Estimates, from a fitted model

Columns: ML-estimated C_12 [GPa]; ML-estimated melting point [kelvin]
Cu0.74Fe0.18Co0.08Al1.8905Ga0.0995O4 | 164 1800
HoBrO | 39.5 1700
Yb0.15Lu0.85Ga3 | 46.4 1200
Sn2Cu0.92Co0.08 | 52 720
Pr1.8Bi0.2Ru2O6.94 | 129 1800
Ba3Si2 | 16.2 1300
cubic Al0.72Co6.32W0.88Cl0.08 (Pm-3m, No. 221) | 169 1600
CsSrNiSnF9 | 31.8 1200